# Estimates from a network trained on simulations for materials that may not exist

ML-r2SCAN+rVV10 run on tetragonal GaCd2LiTe4 (space group I-42m) finished: amorphous limit of the lattice thermal conductivity = 0.355 W m⁻¹ K⁻¹
ML-hybrid DFT (HSE06) run on monoclinic CrCaSr2O6 (space group P21/c), (001) face, from the bulk band edges finished: CBM depth below vacuum = 3.63 eV